Machine-learning estimates, not calculations

RuO2(100) [P42/mnm]/SrBi2O4(100) [C2/m] interface
functional: estimated r2SCAN+rVV10
remark: this method failed a lab check: work of separation
work per unit area to separate the interface into two free surfaces: 0.53 J m-2

CuAu(101) deposited on B-terminated aluminium diboride-structured MgB2(0001)
functional: estimated r2SCAN+rVV10
remark: this method has passed no lab check, and failed one on pairs that react
reversible work per unit area to separate the interface into two free surfaces: 3.16 J m-2

Cu2GeTe3(121) [Imm2]/NbIr(101) [P4/mmm] interface
functional: estimated r2SCAN+rVV10
work per unit area to separate the interface into two free surfaces: 2.35 J m-2

TmTl(111) [Pm-3m]/TbZn(111) [Pm-3m] interface
functional: estimated r2SCAN+rVV10
work per unit area to separate the interface into two free surfaces: 3.1 J m-2

Al3Sc(111) on LiAlO2(100) (γ-LiAlO2 structure)
functional: estimated r2SCAN+rVV10
remark: this method failed a lab check: a work of adhesion's change between two substrates
reversible work per unit area to separate the interface into two free surfaces: 0.78 J m-2

NbIr(101) [P4/mmm]/BaMg2Bi2(10-11) [P-3m1] interface
functional: estimated r2SCAN+rVV10
remark: this method failed a lab check: work of separation
work per unit area to separate the interface into two free surfaces: 1.68 J m-2

Be(10-11) [P63/mmc]/NiAl(111) [Pm-3m] interface
functional: estimated r2SCAN+rVV10
work per unit area to separate the interface into two free surfaces: 3.71 J m-2

YMg(110) [Pm-3m]/Si(111) [Fd-3m] interface
functional: estimated r2SCAN+rVV10
remark: this method failed a lab check: work of separation
work per unit area to separate the interface into two free surfaces: 2.85 J m-2

ZnSb2O6(101) [P42/mnm]/ZrO2(100) [P42/nmc] interface
functional: estimated r2SCAN+rVV10
work per unit area to separate the interface into two free surfaces: 1.44 J m-2

YB6(111) [Pm-3m]/CaPdF6(01-12) [R-3] interface
functional: estimated r2SCAN+rVV10
remark: this method failed a lab check: work of separation
work per unit area to separate the interface into two free surfaces: 3.11 J m-2

LaOF(001) [P4/nmm]/ZnSnAs2(100) [I-42d] interface
functional: estimated r2SCAN+rVV10
work per unit area to separate the interface into two free surfaces: 0.88 J m-2

CrB4(101) [Pnnm]/TbN(100) [Fm-3m] interface
functional: estimated r2SCAN+rVV10
remark: this method failed a lab check: work of separation
work per unit area to separate the interface into two free surfaces: 1.97 J m-2

Cmce Ga(001) on P-3m1 Sb2Te(0001)
functional: estimated r2SCAN+rVV10
work per unit area to separate the interface into two free surfaces: 0.68 J m-2

MoO2(001) [P42/mnm]/Hf(10-10) [P63/mmc] interface
functional: estimated r2SCAN+rVV10
work per unit area to separate the interface into two free surfaces: 4.28 J m-2

ZnGa2Se4(100) [I-4]/RuS2(100) [Pa-3] interface
functional: estimated r2SCAN+rVV10
work per unit area to separate the interface into two free surfaces: 0.65 J m-2

BaGeF6(01-12) [R-3m]/MgWO4(110) [P2/c] interface
functional: estimated r2SCAN+rVV10
work per unit area to separate the interface into two free surfaces: 1.03 J m-2

LaCd(111) [Pm-3m]/Ni3N(0001) [P6322] interface
functional: estimated r2SCAN+rVV10
work per unit area to separate the interface into two free surfaces: 3.12 J m-2

Pm-3m YZn(100) on P41212 TeO2(100)
functional: estimated r2SCAN+rVV10
remark: this method failed a lab check: work of separation
work per unit area to separate the interface into two free surfaces: 5.27 J m-2

ZrPtGe(001) [Pnma]/Tm(0001) [P63/mmc] interface
functional: estimated r2SCAN+rVV10
work per unit area to separate the interface into two free surfaces: 3.71 J m-2

Nb(110) deposited on scheelite-structured CaWO4(112)
functional: estimated r2SCAN+rVV10
remark: this method failed a lab check: a work of adhesion's change between two substrates
reversible work per unit area to separate the interface into two free surfaces: 1.53 J m-2

Sr(001) on TaN-ended TaN(0001) (ε-TaN structure)
functional: estimated r2SCAN+rVV10
remark: this method has passed no lab check, and failed one on pairs that react
reversible work per unit area to separate the interface into two free surfaces: 2.48 J m-2

SrF2(110) [Fm-3m]/Cu2O(110) [Pn-3m] interface
functional: estimated r2SCAN+rVV10
work per unit area to separate the interface into two free surfaces: 1.01 J m-2

ZrPtGe(001) [Pnma]/NiGe(011) [Pnma] interface
functional: estimated r2SCAN+rVV10
work per unit area to separate the interface into two free surfaces: 2.53 J m-2

Cr(110) deposited on Si-terminated A15-structured Mo3Si(110)
functional: estimated r2SCAN+rVV10
remark: this method has passed no lab check, and failed one on pairs that react
reversible work per unit area to separate the interface into two free surfaces: 4.29 J m-2

FeCo(110) [Pm-3m]/LiCoO2(0001) [R-3m] interface
functional: estimated r2SCAN+rVV10
remark: this method failed a lab check: work of separation
work per unit area to separate the interface into two free surfaces: 0.96 J m-2

VH2(110) [Fm-3m]/NiAl(111) [Pm-3m] interface
functional: estimated r2SCAN+rVV10
work per unit area to separate the interface into two free surfaces: 3.06 J m-2

RuP2(010) [Pnnm]/Ca3VN3(010) [Cmcm] interface
functional: estimated r2SCAN+rVV10
work per unit area to separate the interface into two free surfaces: 1.21 J m-2

NbB(010) [Cmcm]/Fe(100) [Im-3m] interface
functional: estimated r2SCAN+rVV10
work per unit area to separate the interface into two free surfaces: 4.26 J m-2

Pm-3m KMgF3(100) on P42/nmc HgI2(001)
functional: estimated r2SCAN+rVV10
work per unit area to separate the interface into two free surfaces: 0.22 J m-2

CuZn(110) deposited on Ti-terminated Mn5Si3-structured Ti5Si3(0001)
functional: estimated r2SCAN+rVV10
remark: this method has passed no lab check, and failed one on pairs that react
reversible work per unit area to separate the interface into two free surfaces: 3.34 J m-2

Ru(10-10) [P63/mmc]/AgGaS2(110) [I-42d] interface
functional: estimated r2SCAN+rVV10
remark: this method failed a lab check: work of separation
work per unit area to separate the interface into two free surfaces: 2.43 J m-2

Zr5Si3(0001) [P63/mcm]/MgI2(0001) [P-3m1] interface
functional: estimated r2SCAN+rVV10
remark: this method failed a lab check: work of separation
work per unit area to separate the interface into two free surfaces: 0.52 J m-2